Estimated by a model fitted to DFT

ML-estimated r2SCAN+rVV10 gives cubic TbHg(110)/hexagonal Ti5Si3(10-10) a work of separation of 3.05 J/m².
ML-estimated r2SCAN+rVV10 gives cubic RuAl(110)/orthorhombic VB(111) a work of separation of 4.82 J/m².